# ML estimates for known or invented materials

Ce5Se4S4 (I-4, tetragonal) by ML-r2SCAN+rVV10 → energy by which FM order is favored over the best competing order 3 meV per magnetic atom
Tb9Mn12Al2NiO36 (C2/m) by ML-DFT-r2SCAN (remark: 4f moments left out) → energy by which FM order is favored over the best competing order 0 meV per magnetic atom
GeMn2O6 (P-31m) by ML-r2SCAN+U → energy by which FM order is favored over the best competing order -11 meV per magnetic atom
ZnMnGe2O6 (R3) by ML-r2SCAN+U → energy by which FM order is favored over the best competing order -5 meV per magnetic atom